Properties predicted by machine learning for known or invented materials.

Calculations on trigonal Y3Mg3AgAu2 (space group P3) with ML-r2SCAN yield a modulus of elasticity in shear of 22 GPa.

With ML-r2SCAN, we obtain for cubic Sr3ZnInPtRh (space group F-43m) a modulus of elasticity in shear of 22 GPa.